Estimated by a model fitted to DFT

With ML-estimated r2SCAN+rVV10, we obtain for cubic CaF2(110) with a tetragonal NbTe4(110) overlayer (remark: this method failed a lab check: work of separation) an ideal work of separation of 0.2 J/m^2.